Estimates, from a fitted model

In Cd3As0.77P1.23 the ML-estimated bandgap is 0.09 electron volts at room temperature.
In orthorhombic Ce-Pt-In-Ga compound CePtIn₃.₈₅Ga₀.₁₅ (Cmcm, orthorhombic) the ML-estimated volume resistivity is 5.1 μΩ cm at room temperature.
In KAl0.14Te1.86O6 the ML-estimated bandgap is 0.50 electron volts at room temperature.
In Er6Cu3Te6I10 the ML-estimated θ_D is 140 K at room temperature.
In tetragonal Nb₅Sn₂B (niobium tin boride) [I4/mcm, tetragonal] the ML-estimated lattice constant a is 8.4 Å at room temperature.
In GaH₃Br₆ the ML-estimated melting point T_m is 346 kelvin at room temperature.
In GePb₂Se₄ the ML-estimated bandgap is 0.74 electron volts at room temperature.
In Be3Bi2 the ML-estimated formation enthalpy is 0.13 eV atom⁻¹ at room temperature.
In CuIr₂Te₃.₉S₀.₁ the ML-estimated θ_D is 140 K at room temperature.
In cubic Ca-Hf compound CaHf₂ [Fd-3m, cubic] the ML-estimated lattice constant a is 7.8 Å at room temperature.
In IrPSe₂ the ML-estimated volume per atom is 18.0 Å³ at room temperature.
In cubic Zn-Ta compound ZnTa [Pm-3m, cubic] the ML-estimated elastic constant C44 is 87 GPa at room temperature.